Estimated by a model fitted to DFT

Formula & System & Method & Remark & E$_{CBM}$ - E(4-/3-) [eV] \\
\hline
α-Al$_2$O$_3$ & complex formed by a substitutional iron impurity at the aluminum site and an aluminum monovacancy (FeAl–VAl) & surrogate HSE & shallow levels aren't counted & 2.5 \\